| Formula | Symmetry | System | Functional | Remark | Result |
|---|---|---|---|---|---|
| Ti host with V solute at T = 400 K | - | - | ML-r²SCAN | - | Gibbs free energy of grain boundary segregation -0.23 eV |
| glassy Si<sub>0.63</sub>Ti<sub>0.19</sub>Ta<sub>0.18</sub>O<sub>2.09</sub> | - | - | ML-r2SCAN with HSE06's shift | a learned potential made the glass; this method failed a lab check | estimated Tauc optical gap 4.79 eV |
| NiPd<sub>2</sub>Pt<sub>5</sub> | No. 139 | - | ML-r²SCAN | - | bulk modulus B<sub>0</sub> 232 GPa |
| Cd<sub>2</sub>SnGeP<sub>4</sub> | No. 82 | substitutional Li on the Sn site | ML-r2SCAN with HSE06 band edges | further charges may be stable | (0/-1) thermodynamic transition level above the valence band edge 0.22 eV |
| PtGe<sub>2</sub>–4H-SiC (0001) interface | - | - | ML-r2SCAN with HSE06 band edges | this method failed a lab check | n-type Schottky barrier 1.65 eV |
| PdAs<sub>2</sub>–β-Ga<sub>2</sub>O<sub>3</sub> (001) interface | - | - | ML-r2SCAN with HSE06 band edges | this method failed a lab check | n-type Schottky barrier 1.22 eV |
| bcc W | - | dilute Cu solute | ML-r²SCAN | - | impurity solution energy relative to its pure element 1.63 eV |
| SrTi in contact with Al<sub>2</sub>O<sub>3</sub>, with 4.5 interfacial O atoms per nm² | - | - | ML-r²SCAN | a learned potential made the glass | unrelaxed work of adhesion 2.59 J m⁻² |
| CsLiCeO<sub>3</sub> | No. 63 | - | ML-r2SCAN+U | - | average electron effective mass 37 m0 |
| Mn4AtHBr2Cl4 | P21/c | - | ML-HSE06 | - | estimated band gap 3.72 eV |
| Na<sub>3</sub>BiO<sub>3</sub> | No. 217 | - | ML-r2SCANh | - | ε(0) 6.55 |
| Cs3InAs2 | Ibam | - | ML-r2SCAN+rVV10 | - | average electron effective mass 0.200 m0 |
| La8HgZn7O24 | P21212 | - | ML-r²SCAN | - | modulus of rigidity 56 GPa |
| Ce6CO2 | P-31m | (0001) surface | ML-RPBE | - | Cl adsorption energy (RPBE) -2.60 eV |
| Zr<sub>7</sub>Te<sub>9</sub>PSe<sub>3</sub> | No. 148 | - | ML-r²SCAN | - | plasma energy 1.80 eV |
| W host with Sn solute at T = 700 K | - | - | ML-r²SCAN | - | Gibbs free energy of grain boundary segregation -1.54 eV |